At the ML-r2SCAN+rVV10 level, monoclinic Hf15SiO32 in P2_1, #4 shows an effective mass of electrons of 4 m_0.